Machine-learning estimates, not calculations

1. I41/amd MoB(001) on P-3m1 La2O3(01-11): ML-r2SCAN+rVV10 (remark: this method failed a lab check: work of separation) work of separation 1.3 J/m^2
2. tantalum monoboride (010) grown on ruthenium dioxide (110): ML-r2SCAN+rVV10 work of separation 5.2 J/m^2